Estimates from a network trained on simulations for real and hypothetical materials.

When SrAgP2 in #63 is calculated with ML-DFT-r2SCAN, the CIE L* is 68.7. When the Zn_Bi defect in Bi2(SeO3)2(SeO4) in #15 is calculated with ML-r2SCAN, against HSE06's band edges, the energy separation between the deepest defect level and the nearest band edge is 1.28 eV. We ran ML-r2SCAN, against HSE06's band edges on the Fe_i defect in α-La2W2O9 and found that its energy separation between the deepest defect level and the nearest band edge is 1.77 eV. When Na3Zr2ClO6 in #8 is calculated with ML-DFT-r2SCAN, the VB1–VB2 splitting is 0.033 eV. When TaCr2 in #227 is calculated with ML-DFT-r2SCAN, the vibrational zero-point energy is 39.5 meV per atom. We ran ML-DFT-HSE06 on Ba3SrV2CdAs2O15 in Pna21 and found that its Δn is 0.029. When NpMo6S8 in R-3 is calculated with ML-DFT-r2SCAN, the spin polarization at the Fermi level is 29 %. When Zr3SiN in #63 is calculated with ML-DFT-r2SCAN, the interband contribution to ε2 at 1.25 eV is 23.7. We ran ML-DFT-r2SCAN on TbFe8Al4 in I4/mmm and found that its reflectance at 633 nm is 58.4 %. When La11SnP8S3 in Pmm2 is calculated with ML-r2SCAN+rVV10, the elastic modulus c66 is 36.6 GPa. We ran ML-DFT-r2SCAN on Sr2ZrIr2Al in #62 and found that its imaginary dielectric function ε2(633 nm) is 16.3. We ran ML-r2SCAN+rVV10 and r2SCAN on LiAgCdSnSe4 in #82 and found that its binding energy of the electron polaron is 9 meV. We ran ML-DFT-r2SCAN on SrCa4O5 in #156 and found that its largest gap in the phonon spectrum is 1 cm^-1. When Al4Te3S3 in #8 is calculated with ML-r2SCAN+rVV10, the estimated Eg^dir (with SOC) is 2.27 eV. We ran ML-r2SCAN+rVV10 on LaPdPO4 in #140 and found that its density of states effective mass for electrons is 1.98 mₑ. We ran ML-DFT-r2SCAN on Mg2Bi2C in R-3m and found that its lowest Drude plasma frequency is 1.61 eV. When SrLiIn5AgPt6 in #160 is calculated with ML-DFT-r2SCAN, the P-wave velocity VP is 3.47 km s⁻¹. We ran ML-DFT-r2SCAN on Fe7InN2 in #97 and found that its mean atomic volume is 11.5 Å^3/atom. We ran ML-r2SCAN+rVV10 on Fe2Co4As3P3 in P312 and found that its lowest energy among non-FM spin configurations, referenced to FM is -6 meV per magnetic atom. When CsLaMg4S6 in R-3m is calculated with ML-DFT-HSE06, the estimated minimum direct band gap is 3.58 eV. We ran ML-r2SCAN + spin-orbit coupling on Fr5FBr4 in #71 and found that its α (VB spin splitting) is 0.0000 eV Å. We ran ML-DFT-r2SCAN on Ba5MgIr2O11 in #2 and found that its vm is 2.98 km s⁻¹. When FePtTeO6 in P-31c is calculated with ML-r2SCAN+U, the density of states effective mass for electrons is 1.83 mₑ. When Rb2KGaF6 in C2/m is calculated with ML-r2SCAN + spin-orbit coupling, the spin-splitting parameter α of the conduction band is 0.0000 eV Å. We ran ML-DFT-r2SCAN on Y8GeAs3Se4 in R-3m and found that its Debye temperature θD is 346 K. We ran ML-r2SCAN+rVV10 on K3IBrCl in #11 and found that its estimated Eg^dir (with SOC) is 4.22 eV. When SrAu2F8 in #124 (at 300 K) is calculated with ML-DFT-r2SCAN, the frequency ω at which the normalized cumulative κL reaches 50% is 29.6 cm^-1. When MoCo5 in Cmmm is calculated with ML-DFT-r2SCAN, the hyperbolic window width is 0.000 eV. We ran ML-r2SCAN+U and HSE06 on Ca4Ta2Ni4O13 in #15 and found that its frequency of the highest polar LO mode is 796 cm^-1. When Ca6N3H2Br in #164 is calculated with ML-DFT-r2SCAN, the VB1–VB2 splitting is 0.001 eV. When ZrZn2 in #194 is calculated with ML-DFT-r2SCAN, the P-wave velocity VP is 5.39 km s⁻¹. We ran ML-DFT-r2SCAN on SrHfNi4 in #216 and found that its reflectance at 633 nm is 62.4 %.